ML-HSE06+SOC gives the interface of Ga$_{0.0625}$In$_{0.9375}$P with GaSb$_{0.9375}$As$_{0.0625}$ on a (001) GaAs substrate (remark: this method failed a lab check) a VBO (first layer − the second layer) of -1.4 eV.
ML-r2SCAN meta-GGA gives amorphous Fe65Mo20P15 (remark: a learned potential made the glass) a mass density of 7.9 g cm⁻³.
ML-HSE06 hybrid DFT gives K$_2$TeW$_3$S$_8$O$_2$ in P$\bar{6}$m2, no. 187 a predicted bandgap of 1.7 eV.
ML-HSE06 hybrid DFT gives the (010) surface plane of NiZn$_3$O$_4$ in Pmn2$_1$, no. 31 (from the bulk band edges) a VBM depth below vacuum of 6.7 eV.